Machine-learning estimates, not calculations

baddeleyite-type HfO2, Lu–Sn defect pair (Lu_Hf–Sn_Hf) by surrogate HSE06 hybrid DFT → binding energy (positive if they attract) (between neutral defects) 0.15 eV